Estimates, from a fitted model

For each compound: ML-estimated volume modulus [GPa]; ML-estimated total thermal conductivity [W/(m K)]
Yb2P = 52, 2.23
Mg2.98La0.02Sb2 = 38.5, 1.61
TbH$_{14}$C$_{6}$BrO$_{12}$ = 17.5, 1.63
Ca$_{9}$H$_{2}$Mo$_{7}$CoO$_{26}$ = 124, 2.51
Fe$_{5}$La = 93, 12.6
TiB$_{12}$ = 229, 48.1
PtFeLa = 100, 5.4
Ni$_{4}$Sb$_{7.9}$Sn$_{4.1}$ = 74, 24.3